Surrogate-model predictions

{"formula": "palladium(111) on a titanium monoboride (210) (FeB type) substrate", "xc": "ML-estimated r2SCAN+rVV10", "remark": "this method has passed no lab check, and failed one on pairs that react", "ideal work of separation (W_sep) [J/m2]": 4.84}